Approximate values from a learned model for known or invented materials (not calculations).

The (010) surface of Zr3YN (Cmcm) was studied in ML-r²SCAN, where its work function φ equals 3.23 eV.

Within ML-r²SCAN+rVV10, amorphous Sb19As16S57Se8 (remark: a learned potential made the glass) is found to have a density ρ of 3.66 g/cm3.